Surrogate-model predictions

estimated DFT-r2SCAN run on rock-salt TiN (Fm3̄m, cubic), vacancy-mediated Se diffusion on the N sublattice finished: migration barrier = 3.67 eV
ML-estimated DFT-HSE06 run on bixbyite Sc₂O₃ (Ia3̄, cubic), diffusion of interstitial Te, charge state 0 finished: migration barrier = 1.39 eV
ML-predicted DFT-r2SCAN run on 4H-SiC (P6₃mc, hexagonal), diffusion of interstitial I, charge state 0 finished: migration barrier = 1.33 eV
ML-predicted DFT-r2SCAN run on CaF2 (Fm-3m), Sb migration by the interstitial mechanism, fluorite-type, charge +5 finished: migration barrier = 3.05 eV
estimated DFT-r2SCAN run on TiO2 (I41/amd), Lu migration by the interstitial mechanism, anatase, charge +3 finished: migration barrier = 1.55 eV
estimated DFT-HSE06 run on polar orthorhombic HfO₂ (Pca2₁, orthorhombic), vacancy-mediated Te diffusion on the O sublattice, charge state +2 finished: migration barrier = 2.45 eV
ML-DFT-r2SCAN run on rock-salt TiC (Fm3̄m, cubic), vacancy-mediated Zn diffusion on the C sublattice finished: migration barrier = 4.5 eV
ML-estimated DFT-r2SCAN run on rutile SnO₂ (P4₂/mnm, tetragonal), vacancy-mediated S diffusion on the O sublattice, charge state 0 finished: migration barrier = 2.99 eV
ML-DFT-r2SCAN run on zinc-blende GaSb (F4̄3m, cubic), diffusion of interstitial Ru, charge state 0 finished: migration barrier = 0.7 eV
ML-estimated DFT-r2SCAN run on wurtzite GaN (P6₃mc, hexagonal), diffusion of interstitial Nb, charge state +2 finished: migration barrier = 1.79 eV
ML-DFT-HSE06 run on HfSiO4 (I41/amd), Te migration by the interstitial mechanism, zircon-type, charge -2 finished: migration barrier = 0.63 eV
ML-DFT-r2SCAN run on zircon-type ZrSiO₄ (I4₁/amd, tetragonal), diffusion of interstitial Hf, charge state +2 finished: migration barrier = 0.53 eV
surrogate DFT-r2SCAN run on zinc-blende BN (F4̄3m, cubic), diffusion of interstitial La, charge state +3 finished: migration barrier = 3.07 eV
estimated DFT-r2SCAN run on LiTaO3 (R3c), Nb migration by the interstitial mechanism, rhombohedral, charge +5 finished: migration barrier = 3.92 eV
surrogate DFT-r2SCAN run on cuprite Cu₂O (Pn3̄m, cubic), diffusion of interstitial Co, charge state 0 finished: migration barrier = 0.45 eV
ML-DFT-HSE06 run on zinc-blende CdTe (F4̄3m, cubic), vacancy-mediated O diffusion on the Te sublattice, charge state +1 finished: migration barrier = 1.58 eV
ML-estimated DFT-r2SCAN run on YOF (R-3m), Cr migration by the interstitial mechanism, rhombohedral, charge +3 finished: migration barrier = 2.12 eV
estimated DFT-r2SCAN run on TiSi2 (Fddd), Br migration by the vacancy mechanism, C54, on Si's site, paired with a vacancy of Si finished: migration barrier = 1.03 eV
estimated DFT-r2SCAN run on zinc-blende ZnTe (F4̄3m, cubic), diffusion of interstitial N, charge state -2 finished: migration barrier = 1.02 eV
ML-predicted DFT-r2SCAN run on fluorite-type NiSi₂ (Fm3̄m, cubic), vacancy-mediated C diffusion on the Ni sublattice finished: migration barrier = 2.69 eV
ML-estimated DFT-r2SCAN run on rhombohedral LaAlO₃ (R3̄c, rhombohedral), diffusion of interstitial S, charge state +2 finished: migration barrier = 1.66 eV
surrogate DFT-r2SCAN run on zinc-blende BAs (F4̄3m, cubic), vacancy-mediated Ta diffusion on the B sublattice, charge state +1 finished: migration barrier = 3.99 eV
ML-predicted DFT-HSE06 run on bixbyite In₂O₃ (Ia3̄, cubic), diffusion of interstitial Ge, charge state +2 finished: migration barrier = 1.29 eV
surrogate DFT-r2SCAN run on ZrO2 (P21/c), C migration by the vacancy mechanism, monoclinic, on O's site, paired with a vacancy of O, charge -2 finished: migration barrier = 3 eV